Estimates, from a fitted model

Columns: ML-estimated θ_D [K]; ML-estimated melting point [K]
LuSi<sub>3</sub> | 405, 1389
Zr<sub>2</sub>In | 298, 1916
GeBi<sub>2</sub>Au | 138, 591
Lu<sub>0.95</sub>Ce<sub>0.05</sub>Co<sub>2</sub> | 276, 1630
La<sub>0.25</sub>Ce<sub>0.75</sub>Cu<sub>0.4</sub>Te<sub>2</sub> | 204, 1509
CsMn<sub>2</sub>Se<sub>3</sub> | 155, 1232
Ga0.06NiB0.94PO | 496, 1336
Mg2SrZn | 273, 818
Cr0.39Ru0.61 | 425, 1825
CdCo<sub>3</sub>C | 415, 1336
HfMoSRu | 343, 2050
Cu<sub>2</sub>HgGeTe<sub>3</sub>Se | 194, 897
Pt<sub>6</sub>W<sub>6</sub>Al | 316, 2169
Sn<sub>2.66</sub>Ir<sub>4.9</sub>Rh<sub>0.1</sub>B<sub>2</sub> | 263, 1658
Ir0.85Pt0.15 | 360, 2406
Mo5SiNi2 | 444, 2039
Eu<sub>5</sub>Ga<sub>4</sub>Au<sub>5</sub> | 175, 1207
YbHgPb (P6<sub>3</sub>/mmc, no. 194) | 136, 1012
K<sub>3</sub>Zn<sub>2</sub>SbO<sub>6</sub> | 377, 1453
Hf<sub>2</sub>AlAs<sub>3</sub> | 346, 1851
Rb6Sr4Cu12O13 | 238, 1230
Mo<sub>0.5</sub>N<sub>2.5</sub> | 285, 525
PrGa<sub>5</sub>Rh | 342, 1384
Sr<sub>2</sub>MnTe<sub>0.7</sub>Cr<sub>0.3</sub>O<sub>6</sub> | 435, 1833